ScMnSe$_2$ (P6$_3$/mmc, hexagonal), neutral point defect Va$_{Se}$, Se-rich by ML-r2SCAN -> formation enthalpy 3.83 eV
Ra$_2$SnO$_4$ (I4/mmm, tetragonal), neutral point defect Va$_{Ra}$, Ra-rich by ML-r2SCAN -> formation enthalpy 8.73 eV